| crystal | space group | functional | predicted E_gap [eV] |
|---|---|---|---|
| RbGdSe2 | R-3m | ML-DFT-HSE06 | 2.8 |